Calculated results with some random noise added

rhombohedral lanthanum aluminate, copper interstitial migration, charge state +2, unpaired electrons: 1; approximate DFT-HSE06; 3D migration barrier: 1.72 eV
wurtzite AlN in P63mc, Ge on Al's site next to Ge on Al's site; approximate DFT-HSE06 (remark: the host may rearrange around Ge_Al–Ge_Al(-2)); (0/−2) charge transition level above the VBM: 4.89 eV
diamond-cubic germanium, complex of fluorine at an interstitial site and arsenic on a lattice site; approximate DFT-HSE06; Eb (> 0 is attractive) for As_Ge⁺¹ + Fᵢ⁻¹ -> (As_Ge-Fᵢ)⁰: 0.44 eV
monoclinic hafnium oxide, complex of nitrogen at the oxygen position and magnesium at the hafnium position; approximate DFT-HSE06; Eb (> 0 is attractive) for Mg_Hf⁻² + N_O⁻¹ -> (Mg_Hf-N_O)⁻³: -0.67 eV